Values estimated by a neural network for materials that may not exist (not simulated directly)

crystal	symmetry	system	method	remark	result
La2AlSe5	C2/m	(001) surface	ML-r2SCAN+rVV10	-	surface energy per unit area 0.48 J/m2
amorphous B51Si32Al17 oxide	-	-	ML-r2SCAN+rVV10	a learned potential made the glass	density 2.08 g/cc
BaRhAu2	I-4	-	ML-r2SCAN meta-GGA	-	unscreened plasma frequency 2.37 eV
Pd3P deposited on AlN (0001)	-	-	ML-r2SCAN with HSE06 band edges	this method failed a lab check	Φ_Bn 2.67 eV
TlEuAg2Te2F2	P-1	-	ML-r2SCAN meta-GGA	-	E_f -1.56 eV per atom
BaGeP2	I-42d	-	ML-r2SCAN and r2SCAN+rVV10	-	static dielectric constant κ 18.2
PbTi3O7	Cm	-	ML-HSE06 hybrid DFT	without LO-TO splitting	highest phonon wavenumber at q = 0 (without LO–TO splitting) 848 cm-1
LuCuPO (001)	P4/nmm	-	ML-r2SCAN meta-GGA	-	surface energy per unit area 1.12 J/m2